Surrogate-model predictions

* β-Ga2O3, diffusion of interstitial As, charge state -1: surrogate r2SCAN migration barrier 0.5 eV
* wurtzite AlN in P63mc, no. 186, nearest-neighbor Li_Al–N_i pair: ML-HSE06 complex binding energy for Li_Al′′ + N_i• → (Li_Al–N_i)′ (positive = bound) 2.4 eV
* zinc blende GaP, nearest-neighbor Be_Ga–N_i pair: ML-HSE06 complex binding energy for Fermi energy at the valence band edge (positive = bound) 1.1 eV
* wurtzite ZnO, nearest-neighbor Cu_Zn–Ti_Zn pair: ML-HSE06 complex binding energy for Cu_Zn× + Ti_Zn• → (Cu_Zn–Ti_Zn)• (positive = bound) 0.6 eV
* alpha-Al2O3 in R-3c, no. 167, nearest-neighbor S_O–Mn_i pair: ML-estimated HSE06 (remark: shallow levels aren't counted) (+5/+4) thermodynamic transition level above the valence band edge 0.43 eV
* rutile TiO2, diffusion of interstitial Fe, charge state +2: estimated r2SCAN migration barrier 1.55 eV
* 4H-SiC in P63mc, Ag on Si's site next to O on C's site: estimated HSE06 complex binding energy for Fermi energy at mid-gap (positive = bound) 3.6 eV
* monoclinic ZrO2, diffusion of interstitial Si, charge state -2: estimated HSE06 migration barrier 1.95 eV
* diamond-cubic Ge in Fd-3m, Bi on Ge's site next to Pt on Ge's site: surrogate HSE06 (remark: shallow levels aren't counted) (0/-1) thermodynamic transition level above the valence band edge 0.4 eV
* zinc blende Si0.5Ge0.5 in F-43m, no. 216, nearest-neighbor Ru_Ge–Ru_Si pair, ordered alloy: estimated HSE06 (remark: shallow levels aren't counted) (0/-1) thermodynamic transition level above the valence band edge 0.91 eV
* cubic diamond (C), nearest-neighbor Be_C–Be_C pair: ML-predicted HSE06 (remark: shallow levels aren't counted) (-1/-2) thermodynamic transition level above the valence band edge 3.22 eV
* hexagonal La2O3 in P-3m1, As on La's site next to As on O's site: ML-predicted HSE06 (remark: shallow levels aren't counted) (+7/+5) thermodynamic transition level above the valence band edge 1.38 eV
* diamond cubic Si in Fd-3m, no. 227, nearest-neighbor C_Si–Co_i pair: ML-HSE06 complex binding energy for Fermi energy at the valence band edge (positive = bound) -0.11 eV
* ZrSiO4 in I41/amd, no. 141, nearest-neighbor P_O–Fe_i pair: surrogate HSE06 (remark: shallow levels aren't counted) (+1/0) thermodynamic transition level above the valence band edge 3.34 eV
* hexagonal BN, diffusion of interstitial Pd, charge state +2: ML-predicted HSE06 migration barrier 0.45 eV
* zinc blende BAs, nearest-neighbor Ga_B–Sc_B pair: ML-HSE06 complex binding energy for Ga_B× + Sc_B× → (Ga_B–Sc_B)× (positive = bound) -0.04 eV